Predictions of a model fitted to DFT for possibly hypothetical materials (not first-principles results)

| Crystal | Functional | Remark | Formation energy per atom (E_form) [eV per atom] |
|---|---|---|---|
| glassy Se37As36Ga27 | ML-r²SCAN+rVV10 | a learned potential made the glass | -0.31 |
| amorphous Mg96Cu4 oxide | ML-r²SCAN+rVV10 | a learned potential made the glass | -2.73 |
| glassy Ta2O5–ZrO2–MgO (40.8 mol% Ta2O5, 36.6 mol% ZrO2, 22.5 mol% MgO) | ML-r²SCAN+rVV10 | a learned potential made the glass | -3.19 |
| glassy Se35Si30Ge27Nb8 | ML-r²SCAN+rVV10 | a learned potential made the glass | -0.15 |
| glassy Sc2O3-Lu2O3 (molar ratio 58:42) | ML-r²SCAN+rVV10 | a learned potential made the glass | -3.76 |
| glassy BaO-Lu2O3 (molar ratio 94.7:5.3) | ML-r²SCAN+rVV10 | a learned potential made the glass | -2.87 |
| amorphous B91H9 at 2.292 g/cm³ | ML-r²SCAN+rVV10 | a learned potential made the glass | 0.21 |
| glassy Ba0.57Si0.43O1.33N0.07 | ML-r²SCAN+rVV10 | a learned potential made the glass | -3.10 |
| glassy H42As30N20O8 (mass density 2.362 g cm⁻³) | ML-r²SCAN+rVV10 | a learned potential made the glass | -0.31 |
| glassy SiO2–CaO–Nb2O5 (63.4 mol% SiO2, 29 mol% CaO, 7.5 mol% Nb2O5) | ML-r²SCAN+rVV10 | a learned potential made the glass | -3.07 |
| amorphous Hf76Al21Mg3 oxide | ML-r²SCAN+rVV10 | a learned potential made the glass | -3.62 |
| amorphous Ta48Hf31Al21 oxide | ML-r²SCAN+rVV10 | a learned potential made the glass | -3.26 |
| glassy GeO2–B2O3 (68.4 mol% GeO2, 31.6 mol% B2O3) | ML-r²SCAN+rVV10 | a learned potential made the glass | -2.08 |
| glassy Hf0.5Si0.5O0.88N0.75 | ML-r²SCAN+rVV10 | a learned potential made the glass | -2.38 |
| glassy Ge0.62Al0.29Mg0.09O1.14N0.42 | ML-r²SCAN+rVV10 | a learned potential made the glass | -1.79 |
| glassy SiO2–TiO2–ZnO (47 mol% SiO2, 36 mol% TiO2, 17 mol% ZnO) | ML-r²SCAN+rVV10 | a learned potential made the glass | -2.90 |
| glassy Hf0.55Al0.45O0.45N0.88 | ML-r²SCAN+rVV10 | a learned potential made the glass | -2.18 |
| glassy HfO2-MgO (molar ratio 85:15) | ML-r²SCAN+rVV10 | a learned potential made the glass | -3.65 |
| glassy B62H11N14Si13 (mass density 2.463 g cm⁻³) | ML-r²SCAN+rVV10 | a learned potential made the glass | -0.07 |
| melt-quenched amorphous Mo72Nb20Co8 | ML-DFT-r2SCAN | a learned potential made the glass | 0.27 |
| glassy C18H35Si47 (mass density 1.908 g cm⁻³) | ML-r²SCAN+rVV10 | a learned potential made the glass | 0.13 |
| amorphous Ni85Zr12Sn3 | ML-DFT-r2SCAN | a learned potential made the glass | -0.10 |
| amorphous Hf78P12Al10 oxide | ML-r²SCAN+rVV10 | a learned potential made the glass | -3.52 |
| amorphous Ge43As26Te31 | ML-r²SCAN+rVV10 | a learned potential made the glass | 0.10 |
| amorphous Sb57P24Si12Ge7 oxide | ML-r²SCAN+rVV10 | a learned potential made the glass | -1.80 |
| glassy In47Sn27Ga17S9 | ML-r²SCAN+rVV10 | a learned potential made the glass | 0.00 |
| amorphous La39Y34Hf18Ta9 oxide | ML-r²SCAN+rVV10 | a learned potential made the glass | -3.72 |
| glassy C22H7Si71 (mass density 2.123 g cm⁻³) | ML-r²SCAN+rVV10 | a learned potential made the glass | 0.31 |
| glassy SnO2–ZnO–Ga2O3 (62.6 mol% SnO2, 27.5 mol% ZnO, 9.9 mol% Ga2O3) | ML-r²SCAN+rVV10 | a learned potential made the glass | -1.76 |
| glassy ZrO2–In2O3–Ga2O3 (75.8 mol% ZrO2, 13 mol% In2O3, 11.2 mol% Ga2O3) | ML-r²SCAN+rVV10 | a learned potential made the glass | -3.04 |
| glassy Al2O3-PbO (molar ratio 72.4:27.6) | ML-r²SCAN+rVV10 | a learned potential made the glass | -2.97 |
| amorphous Pd93Ta7 oxide | ML-r²SCAN+rVV10 | a learned potential made the glass | -1.07 |